Estimates from a network trained on simulations for known or invented materials.

- melt-quenched amorphous 45.5GeO2–18Nb2O5–34.7TiO2–1.8Al2O3 (mol%): ML-r²SCAN+rVV10 (remark: a learned potential made the glass) Young's modulus 69 GPa
- melt-quenched amorphous As40Ge41Te19: ML-r²SCAN+rVV10 (remark: a learned potential made the glass) Young's modulus 39 GPa
- melt-quenched amorphous Si0.87Ba0.09Al0.04O0.499N0.927: ML-r²SCAN+rVV10 (remark: a learned potential made the glass) Young's modulus 155 GPa
- melt-quenched amorphous Zr52Sb20Se16Te12: ML-r²SCAN+rVV10 (remark: a learned potential made the glass) Young's modulus 71 GPa
- melt-quenched amorphous 39.9Al2O3–60.1GeO2 (mol%): ML-r²SCAN+rVV10 (remark: a learned potential made the glass) Young's modulus 114 GPa
- melt-quenched amorphous 82P2O5–9Al2O3–9La2O3 (mol%): ML-r²SCAN+rVV10 (remark: a learned potential made the glass) Young's modulus 54 GPa
- melt-quenched amorphous Ge31As23Se46: ML-r²SCAN+rVV10 (remark: a learned potential made the glass) Young's modulus 24 GPa
- melt-quenched amorphous 20.9Ta2O5–35.3SiO2–34HfO2–9.8Y2O3 (mol%): ML-r²SCAN+rVV10 (remark: a learned potential made the glass) Young's modulus 95 GPa
- amorphous Nb72Ir22P6: ML-r2SCAN (remark: a learned potential made the glass; the modulus is about 15% above a fully relaxed glass's) Young's modulus 146 GPa
- melt-quenched amorphous 49.4SiO2–17.6Al2O3–27.1ZrO2–5.9PbO (mol%): ML-r²SCAN+rVV10 (remark: a learned potential made the glass) Young's modulus 88 GPa
- melt-quenched amorphous Si0.62Zr0.21Al0.13B0.04O0.978N0.625: ML-r²SCAN+rVV10 (remark: a learned potential made the glass) Young's modulus 133 GPa
- amorphous Ni79H21 at 1.914 g/cm³: ML-r²SCAN+rVV10 (remark: a learned potential made the glass) Young's modulus 116 GPa
- melt-quenched amorphous Si85N15 (2.263 g/cm3): ML-r²SCAN+rVV10 (remark: a learned potential made the glass) Young's modulus 119 GPa
- melt-quenched amorphous Si0.63Al0.37O0.797N0.679: ML-r²SCAN+rVV10 (remark: a learned potential made the glass) Young's modulus 171 GPa
- melt-quenched amorphous 60.1SiO2–23.1B2O3–16.8Al2O3 (mol%): ML-r²SCAN+rVV10 (remark: a learned potential made the glass) Young's modulus 57 GPa
- melt-quenched amorphous 52.6SnO2–15.4In2O3–12.8La2O3–19.2TeO2 (mol%): ML-r²SCAN+rVV10 (remark: a learned potential made the glass) Young's modulus 93 GPa